Estimates for ideal, clean interfaces

* V₈N(100) [P4₂/mnm] with a NbN(101̄2) [P6̄m2] overlayer: surrogate r2SCAN+rVV10 work of separation 5.15 J m-2
* Nb(110) on Ti5Si3(10−10) (Mn5Si3 structure): surrogate r2SCAN+rVV10 (remark: this method has passed no lab check, and failed one on pairs that react) work of separation 4.13 J m-2
* Fm-3m Co2FeAl(100) on Cmcm NiB(010): surrogate r2SCAN+rVV10 work of separation 5.21 J m-2
* ThRh₃(111) [Pm3̄m] with a MoSi₂(001) [I4/mmm] overlayer: surrogate r2SCAN+rVV10 work of separation 4.07 J m-2
* P(010) [Cmce] with a TiSi₂(001) [Cmcm] overlayer: surrogate r2SCAN+rVV10 (remark: this method failed a lab check: work of separation) work of separation 0.73 J m-2
* NiGe(101) [Pnma] with a Ni₅Ge₃(110) [C2] overlayer: surrogate r2SCAN+rVV10 work of separation 2.81 J m-2
* P21/m MoTe2(001) on Im-3m Nb(110): surrogate r2SCAN+rVV10 work of separation 1.76 J m-2
* NbC(110) (rock salt type) with a TiAl(101) overlayer: surrogate r2SCAN+rVV10 (remark: this method has passed no lab check, and failed one on pairs that react) work of separation 4.14 J m-2
* TaIr₃(100) [Pm3̄m] with a LiGa(100) [Fd3̄m] overlayer: surrogate r2SCAN+rVV10 work of separation 3.91 J m-2
* P63/mmc Lu(0001) on Fm-3m BaF2(110): surrogate r2SCAN+rVV10 (remark: this method failed a lab check: work of separation) work of separation 0.95 J m-2
* Ba₃In₂O₆(001) [I4/mmm] with a NbRh₃(100) [Pm3̄m] overlayer: surrogate r2SCAN+rVV10 (remark: this method failed a lab check: work of separation) work of separation 1.85 J m-2
* Ti₂InN(0001) [P6₃/mmc] with a BaAg₂(011) [Imma] overlayer: surrogate r2SCAN+rVV10 work of separation 2.1 J m-2
* PtCoO₂(011̄2) [R3̄m] with a NbRu(101) [P4/mmm] overlayer: surrogate r2SCAN+rVV10 work of separation 3.71 J m-2
* MnIr(110) [P4/mmm] with a Hf₃Te₂(001) [I4/mmm] overlayer: surrogate r2SCAN+rVV10 work of separation 1.58 J m-2
* BaF₂(111) [Fm3̄m] with a V(111) [Im3̄m] overlayer: surrogate r2SCAN+rVV10 (remark: this method failed a lab check: work of separation) work of separation 1.39 J m-2
* HoHg(100) [Pm3̄m] with an Y₂BiO₂(101) [I4/mmm] overlayer: surrogate r2SCAN+rVV10 work of separation 2.26 J m-2
* NdCd(111) [Pm3̄m] with a MoTe₂(001) [P2₁/m] overlayer: surrogate r2SCAN+rVV10 work of separation 1.41 J m-2
* Fe₂O₃(0001) [R3̄c] with a Cu(100) [Fm3̄m] overlayer: surrogate r2SCAN+rVV10 (remark: this method failed a lab check: work of separation) work of separation 1.87 J m-2
* CsHgF₃(100) [Pm3̄m] with a ZrO₂(100) [Pca2₁] overlayer: surrogate r2SCAN+rVV10 work of separation 1.4 J m-2
* YI₃(0001) [R3̄] with a SnSe₂(0001) [P3̄m1] overlayer: surrogate r2SCAN+rVV10 work of separation 0.19 J m-2
* Tl(0001) on CeO2(110) (fluorite structure): surrogate r2SCAN+rVV10 (remark: this method failed a lab check: a work of adhesion's change between two substrates) work of separation 0.87 J m-2
* SnWO₄(010) [Pnna] with an YCu₅(0001) [P6/mmm] overlayer: surrogate r2SCAN+rVV10 (remark: this method failed a lab check: work of separation) work of separation 1.35 J m-2
* Ti(101̄1) [P6₃/mmc] with a TaAs(001) [I4₁md] overlayer: surrogate r2SCAN+rVV10 work of separation 4.76 J m-2
* Cd(0001) on C-ended Ti3AlC(001) (antiperovskite structure): surrogate r2SCAN+rVV10 (remark: this method has passed no lab check, and failed one on pairs that react) work of separation 1.7 J m-2